Estimates, from a fitted model

For each compound: ML-estimated nanoindentation hardness [gigapascals]; ML-estimated volume modulus [GPa]; ML-estimated ΔH_f [eV/atom]; ML-estimated melting point [K]; ML-estimated Debye temperature Θ_D [K]
Y5Al3: 3.46 62 -0.46 1437 300
Zr0.7W0.3C: 25.5 260 -0.80 3355 660
Ba4As7: 2.72 37 -0.96 1408 210
Rh0.91Os0.09Ge: 6.6 170 -0.52 1495 340
Cu1.045Li0.055Pt0.83Pd0.14Bi0.97S2.96: 1.58 58 -0.42 1035 210
NaH5C5: 1.44 13 -0.03 501 320
NaAlGe2O6: 10.8 120 -2.42 1577 580
Co3Te2 [R32]: 3.43 67 -0.15 1251 240
PrVB4: 20.5 200 -0.65 2416 750
Ti0.62Mo0.38C: 31.0 280 -0.71 2959 860
GeP6Ir5: 16.3 230 -0.67 1802 380
La2Ge0.1512C2.8737: 7.5 90 -0.37 1870 340
H4BrO4F: 0.92 15 -0.48 313 260
OsSb: 5.6 160 0.07 1845 250
Zr0.054Ti1.026Nb0.9Cr4.02: 8.9 200 -0.04 1878 480
Zr0.28Nb0.72C: 24.4 270 -0.83 3510 770
Ta0.39W0.61C: 17.7 380 -0.35 3083 580
Er3VSi3O13: 10.6 160 -3.38 1807 520
Mo2P: 11.1 250 -0.45 2115 440
PtIn0.85Sb0.09As0.03Bi0.035: 5.3 140 -0.49 1302 220
NiSO: 7.6 100 -0.85 1233 430
Zn0.45Sn0.55N [P63mc]: 9.1 140 -0.11 1585 440
MgCrCo: 4.51 110 0.02 1271 430
NaGe3S6: 2.29 26 -0.63 896 240